Surrogate-model predictions

Calculations on tetragonal WSi2(001) on a cubic HoTe(100) substrate with ML-estimated r2SCAN+rVV10 yield a W_sep of 1.8 J/m2.